Neural-network predictions for real and hypothetical materials (not simulated directly).

[ML-r2SCAN+rVV10] aluminum niobium molybdenum oxide AlNbMoO7 (space group P21/c, No. 14): conduction-band effective mass = 2.40 m₀
[ML-r2SCAN+rVV10 with HSE06 band edges] hexagonal MoSe2(0001) covered by monoclinic HfS3(001), coincidence cell 2: ΔEv (HfS3 relative to MoSe2) = -1.31 eV
[ML-HSE] amorphous Ge28Sb13Te54S5 (remark: a learned potential made the glass): predicted electronic gap not counting tail states = 1.28 eV
[ML-r²SCAN] strontium ruthenium silicide SrRuSi (space group P4/nmm, No. 129), one ruthenium and one silicon atom with their lattice sites swapped, charge: 0: total energy change on exchanging the positions of two nearby atoms = 4.06 eV
[ML-r2SCAN+rVV10] Sr(001) on fluorite-type CaF2(111) (remark: this method failed a lab check): ideal work of separation (W_sep) = 0.35 J/m²
[ML-r²SCAN] platinum tin antimonide Pt2SnSb (space group Pmma, No. 51): predicted E_gap = 0.00 eV
[ML-r²SCAN] amorphous 66.7Nb2O5-16.7SiO2-16.7TiO2 (mol%) (remark: a learned potential made the glass): static dielectric constant = 21.1
[ML-r2SCAN+rVV10] Ba7Sr7Ge4Te6 (space group C2/m, No. 12): conduction-band effective mass = 0.49 m₀
[ML-r2SCAN+rVV10 with HSE06 band edges] fcc Ag(110) contact on kesterite Cu2ZnGeTe4(001) (remark: this method failed a lab check): Schottky barrier Φn = 0.12 eV
[ML-r²SCAN] Cu3PSe3S (space group Cm, No. 8), 300 K: isotopically pure κph = 3.03 W m⁻¹ K⁻¹
[ML-r2SCAN+rVV10] rubidium strontium cadmium chloride Rb4SrCd3Cl12 (space group Im-3m, No. 229): conduction-band effective mass = 0.39 m₀
[ML-HSE] lanthanum titanium oxide La3TiO6 (space group Cmc21, No. 36): high-frequency dielectric constant = 4.16
[ML-r²SCAN] YNa2ScO4 (space group P-3m1): shear modulus μ = 65 GPa
[ML-r²SCAN] Sr3Si2As4 (space group P21/c, No. 14): conduction-band effective mass = 0.58 m₀
[an ML model of a dielectric-dependent hybrid + spin-orbit coupling] junction between Bi0.5La0.5ScO3 and CaSn0.5Zr0.5O3, (001) orientation, at the in-plane lattice constant of NdScO3 (remark: this method failed a lab check): ΔEc (CaZr0.5Sn0.5O3 relative to La0.5Bi0.5ScO3) = 1.36 eV
[ML-GGA-PBEsol] barium ruthenium oxide Ba7Ru8O24 (space group Pm-3m, No. 221), (100) surface: surface formation energy = 1.01 J/m²